Sr$_3$Cu (#63), (010) surface; ML-RPBE; E$_{ads}$(N) from RPBE: -0.8 eV
YSc$_7$B$_{16}$ (#8), (20$\bar{1}$) surface; ML-RPBE; E$_{ads}$(N) from RPBE: -1.6 eV